At the ML-DFT-r2SCAN level, PrCaSbO [P4/nmm] shows a hole effective mass mp* of 0.312 m_0. At the ML-DFT-r2SCAN level, a dilute Sb solute in palladium [Fm-3m, No. 225] shows a heat of solution ΔH_sol from the pure element of -1.73 eV. According to an ML model of a dielectric-dependent hybrid + spin-orbit coupling, the β-AlGaO₃–β-Al₀.₂₅In₀.₅Ga₁.₂₅O₃ heterointerface (substrate: β-Ga₂O₃(−201)) (remark: this method failed a lab check) has a valence band lineup (first layer measured from the second layer) of -0.54 eV. According to ML-r²SCAN, quasi-harmonic to first order, Li₄SbTe₃ [P6₃/mmc, No. 194] has a mean linear thermal expansion coefficient at 300 K from r2SCAN of 26.6 10⁻⁶/K. At the ML-DFT-HSE06 level, PdO2 [I213] shows a predicted bandgap energy of 2.28 eV. According to ML-r²SCAN+rVV10, AgCa2IBr2ClF [P-1] has a K0 of 18.4 GPa. At the ML-r²SCAN with hybrid band edges level, amorphous Hf0.8Sr0.2O1.8 on monolayer MoS2 (remark: a learned potential made the glass; this method failed a lab check) shows a conduction-edge offset (insulator relative to the semiconductor) of 3.06 eV. According to ML-r²SCAN+rVV10, the nickel antimonide (10-10)/niobium-tin(110) interface (remark: this method failed a lab check) has a work of interfacial separation of 3.43 J m⁻². At the ML-DFT-r2SCAN level, Ca4MnCo3 [Pmm2] shows a G of 20.0 GPa. According to ML-r²SCAN+rVV10, amorphous Si18Te46Se36 (remark: a learned potential made the glass) has an energy of formation of -0.12 eV/atom. At the ML-DFT-r2SCAN level, VPt₃ on a Ga₂AsSb(110) substrate shows an interface energy per unit area of 0.21 J m⁻². At the ML-r²SCAN+rVV10 level, a dilute Zr solute in elemental antimony [R-3m, No. 166] shows a heat of solution ΔH_sol from the pure element of 0.27 eV. According to ML-DFT-r2SCAN, the (021) surface of Sr₅B₃O₉Cl [C222₁, No. 20] has a surface formation energy of 0.84 J m⁻². At the ML-DFT-r2SCAN level, the (1-13) surface of IrY₆O₁₂ [P-1, No. 2] (from the bulk band edges) shows an IP of 5.95 eV. According to ML-DFT-HSE06, Bi₂Zr₃Sr₁₂Se₁₀ [P2, No. 3] has a predicted bandgap energy of 0.30 eV. At the ML-r²SCAN+rVV10 level, the (0001) surface of NaCs₂As₃O₉ [P6₃/m, No. 176] shows an IP of 5.72 eV. According to ML-r²SCAN+rVV10, a-Al₀.₅₃Sr₀.₄₇Ox (remark: a learned potential made the glass) has a dens. of 3.75 g/cc. At the ML-DFT-r2SCAN level, KMg4(PO4)3 [Pccn] shows a hole effective mass mp* of 9.5 m_0. At the ML-DFT-r2SCAN level, ScSi2O6 [P-1] shows a static εr of 6.6. At the ML-HSE06 on a learned potential's paths level, interstitial B (Bᵢ) diffusion in ReSiB₃As₄ [P3m1, No. 156] (ion charge: 3, path: the easiest) shows a barrier height for migration of 0.76 eV. At the ML-HSE06 + spin-orbit coupling level, the Al₀.₁₈₇₅In₀.₈₁₂₅As–AlSb₀.₇₅As₀.₂₅ heterointerface (substrate: InP(110)) (remark: this method failed a lab check) shows a valence band lineup (first layer measured from the second layer) of -0.27 eV. At the ML-DFT-HSE06 level, a vacancy on the O sublattice in YPr₂Na₃O₆ [C2/c, No. 15] (remark: further charges may be stable; 4f levels left out) shows a trap level Et − Ev (0/-1) of 5.20 eV. According to ML-DFT-r2SCAN, GaAg₁₂Mg₃ [P4/mmm, No. 123] has a plasma frequency ωp of 7.45 eV. At the ML-DFT-r2SCAN level, the (010) surface of Ti4MnCo [Cmmm] shows an E_vac − EF of 4.01 eV.